Na2SbS3 (space group #12) was studied in ML-r²SCAN, where its mean electron effective mass equals 0.7 electron masses.
Mn3Li4K2Br14 (space group #2) was studied in ML-r²SCAN+U+rVV10, where its mean electron effective mass equals 5 electron masses.
Within ML-r²SCAN+rVV10, Ta3BiO9 (space group #11) is found to have a mean electron effective mass of 1.3 electron masses.
Within ML-r²SCAN+U, Ba5MnMo4O15 (space group I-4) is found to have a mean electron effective mass of 1.8 electron masses.